Neural-network predictions for possibly hypothetical materials (not calculations):

When Bi2PaInO6 (space group Pc) is calculated with ML-r2SCAN+U, the predicted least direct gap is 2.12 eV.
When Sn2Ga2Sr2O9 (space group Pbcn, orthorhombic) is calculated with ML-HSE06, the predicted least direct gap is 4.17 eV.
We ran ML-r2SCAN+rVV10 on InSiO3 (space group P-31m, trigonal) and found that its predicted least direct gap is 3.57 eV.
We ran ML-r2SCAN+rVV10 on ScB3Se6 (space group P-6) and found that its predicted least direct gap is 1.47 eV.
When InBi3S6 (space group R3m, rhombohedral) is calculated with ML-HSE06, the predicted least direct gap is 1.49 eV.
We ran ML-r2SCAN+rVV10 on ordered BaTe0.5S0.5 (space group I-42d, tetragonal) and found that its predicted least direct gap is 2.31 eV.
We ran ML-r2SCAN+U on Sn2VZnO7 (space group C2, monoclinic) and found that its predicted least direct gap is 1.40 eV.
When AgBa2O2F (space group R-3m, rhombohedral) is calculated with ML-r2SCAN+U+rVV10, the predicted least direct gap is 3.21 eV.
When Ba7Sr7Y2Be7Te23S (space group Cc) is calculated with ML-r2SCAN+rVV10, the predicted least direct gap is 1.86 eV.
We ran ML-HSE06 on AuYRa2O6 (space group Fm-3m, cubic) and found that its predicted least direct gap is 3.33 eV.
We ran ML-HSE06 on Ru3BeMgO8 (space group P3m1, trigonal) and found that its predicted least direct gap is 1.53 eV.
When Y3SeCl7 (space group P3m1) is calculated with ML-HSE06, the predicted least direct gap is 4.63 eV.
When Y2NiGeSe6 (space group C2/m) is calculated with ML-r2SCAN+rVV10, the predicted least direct gap is 0.62 eV.
We ran ML-r2SCAN on Sn3HfRb8H24O24 (space group R-3, rhombohedral) and found that its predicted least direct gap is 4.33 eV.
When AgZn7Tl14Ca8Cl45 (space group P-1, triclinic) is calculated with ML-HSE06, the predicted least direct gap is 4.62 eV.
We ran ML-r2SCAN on Mn4CaO8 (space group R-3m, rhombohedral) and found that its predicted least direct gap is 0.58 eV.